Hf3V/Al2O3 stack, with 2 O/nm² at the interface
functional: ML-r2SCAN meta-GGA
remark: a learned potential made the glass; this method failed a lab check
effective metal work function: 3.6 eV

crystalline ScVC2 on amorphous SiO2
functional: ML-r2SCAN meta-GGA
remark: a learned potential made the glass; this method failed a lab check
effective metal work function: 3.7 eV

crystalline NbVC2/ZrO2 stack
functional: ML-r2SCAN meta-GGA
remark: a learned potential made the glass; this method failed a lab check
effective metal work function: 4.2 eV

largely disordered Ti3Tl/ZrO2 stack
functional: ML-r2SCAN meta-GGA
remark: a learned potential made the glass; this method failed a lab check
effective metal work function: 3.7 eV

AuNb/HfO2 stack, with 7 O/nm² at the interface
functional: ML-r2SCAN meta-GGA
remark: a learned potential made the glass; this method failed a lab check
effective metal work function: 4.8 eV

largely disordered NiMo/Al2O3 stack, with 7 O/nm² at the interface
functional: ML-r2SCAN meta-GGA
remark: a learned potential made the glass; this method failed a lab check
effective metal work function: 5.1 eV

CaMo on amorphous HfO2
functional: ML-r2SCAN meta-GGA
remark: a learned potential made the glass; this method failed a lab check
effective metal work function: 3.3 eV

crystalline Zr3TaC4 on amorphous HfO2 with 7 O/nm² between them
functional: ML-r2SCAN meta-GGA
remark: a learned potential made the glass; this method failed a lab check
effective metal work function: 3.7 eV